Calculated results with some random noise added

approximate HSE06 run on o-HfO2 (Pca21), N on O's site next to Sr on Hf's site finished: charge-neutral pair binding energy = 2.71 eV
approximate HSE06 run on wurtzite AlN, C substituting for N next to an Y atom occupying an Al site finished: pair binding energy at total charge +3 = 1.43 eV